# Neural-network predictions for materials that may not exist

We ran ML-r2SCAN, quasi-harmonic to first order on AlHfVO6 [P21/c] and found that its mean linear thermal expansion at 300 K by r2SCAN is 7.1 10⁻⁶/K.
When largely disordered Mo$_{3}$Ba in contact with a-Al$_{2}$O$_{3}$ is calculated with ML-r2SCAN (remark: a learned potential made the glass), the unrelaxed work of separation is 2.78 J/m².
When ZrSnSi2Se6 [P-31c] is calculated with ML-r2SCAN+rVV10, the mean electron mass is 1.80 electron masses.
We ran ML-r2SCAN+rVV10 on bilayer NiGeS3 (remark: this method failed a lab check) and found that its work of separation is 0.281 J/m².
We ran ML-r2SCAN+rVV10 on amorphous (SiO$_{2}$)$_{0.611}$(MgO)$_{0.176}$(TiO$_{2}$)$_{0.176}$(B$_{2}$O$_{3}$)$_{0.036}$ (remark: a learned potential made the glass) and found that its Young's modulus is 73 GPa.
When CoNi$_{2}$Rh(001) [I4/mmm, tetragonal] is calculated with ML-r2SCAN, the work function is 4.61 eV.
When HNiZn$_{3}$ [Imma, orthorhombic] is calculated with ML-r2SCAN, the predicted band gap is 0.00 eV.
When MgRh$_{3}$Be [Pm-3m, cubic] is calculated with ML-r2SCAN+rVV10, the energy of formation is -0.35 eV per atom.